Machine-learning estimates, not calculations

- Cmmm Nb5B6(010) on Cmcm BaPd(010): ML-predicted r²SCAN+rVV10 work of separation 2.11 J/m^2
- RhSi(100)/Ba₂ZnN₂(001) interface: ML-predicted r²SCAN+rVV10 (remark: this method failed a lab check: work of separation) work of separation 1.17 J/m^2
- SrTiO₃(110)/Si(110) interface: ML-predicted r²SCAN+rVV10 work of separation 1.81 J/m^2
- bcc W(110)/TaNi₃(010) interface: ML-predicted r²SCAN+rVV10 work of separation 5.32 J/m^2
- NiSb₂(010)/SnSe₂(0001) interface: ML-predicted r²SCAN+rVV10 (remark: this method failed a lab check: work of separation) work of separation 0.32 J/m^2
- Pm-3m SrTl(100) on P-3m1 SrMg2N2(10-11): ML-predicted r²SCAN+rVV10 (remark: this method failed a lab check: work of separation) work of separation 0.93 J/m^2
- rhombohedral GeTe(112̄0)/DyCl₃(001) interface: ML-predicted r²SCAN+rVV10 work of separation 0.17 J/m^2
- HoMg(110)/PtSi(101) interface: ML-predicted r²SCAN+rVV10 work of separation 3.36 J/m^2
- TiTc(110)/CuGaSe₂(101) interface: ML-predicted r²SCAN+rVV10 (remark: this method failed a lab check: work of separation) work of separation 2.23 J/m^2
- Pt(100)/AgLaOS(102) interface: ML-predicted r²SCAN+rVV10 (remark: this method failed a lab check: work of separation) work of separation 2.08 J/m^2
- C2/m Ni3Sn4(001) on P-4m2 HgCdTe2(100) [zincblende (110)]: ML-predicted r²SCAN+rVV10 (remark: this method failed a lab check: work of separation) work of separation 0.87 J/m^2
- Ir₂P(111)/SrTiO₃(100) interface: ML-predicted r²SCAN+rVV10 (remark: this method failed a lab check: work of separation) work of separation 1.25 J/m^2